Formula; Space group; Case; Functional; Remark; Result
triclinic SrPF7; P-1, no. 2; -; ML-r2SCAN; without LO-TO splitting; maximum zone-center phonon frequency (no LO-TO splitting) 876 cm-1
iridium in nickel at 550 K; -; -; ML-r2SCAN; -; Gibbs free energy of grain boundary segregation -0.21 eV
tetragonal Mn6SnPo4; I4/mmm, no. 139; vacant tin site; ML-DD-RSH-CAM; further charges may be stable; trap level E_t − E_v (1-/0) 0.55 eV
rhombohedral ordered LiTa0.25Nb0.75O3; R3, no. 146; tungsten incorporated on the tantalum sublattice; ML-DD-RSH-CAM; further charges may be stable; trap level E_t − E_v (1-/0) 4.89 eV
orthorhombic InPS3; Pnma, no. 62; -; ML-r2SCAN+rVV10; -; isotopically pure average lattice thermal conductivity at 300 K (r2SCAN, BTE) 1.63 W/(m K)
Y8Co3Sn12Pt; Pmmm; -; ML-r2SCAN; -; intraband plasma frequency 2.52 eV
hexagonal ordered Y5P1.5As1.5; P-62m, no. 189; -; ML-r2SCAN; -; predicted E_g 0.00 eV
tetragonal Hf5NbV4; P4/mmm, no. 123; -; ML-r2SCAN; -; formation energy per atom -0.01 eV/atom
cubic ordered Cd0.5Zn0.5In2Se2S2; F-43m, no. 216; -; ML-r2SCAN; -; modulus of elasticity in shear 25.1 GPa
La5Te8; F-43m; (100) surface; an ML model of the study of adsorption in HSE06+D4 (starting from r2SCAN's structures); -; ΔE_ads of H (HSE06-D4) -0.28 eV
La(111) on BN(0001) (layered boron nitride type); -; -; ML-r2SCAN+rVV10; this method failed a lab check; work of interfacial separation per unit area 0.53 J/m2
triclinic Ba13Th2As2S20; P-1, no. 2; T/K = 300; ML-r2SCAN+rVV10; -; κ_L (isotopically pure) 0.92 W/(m K)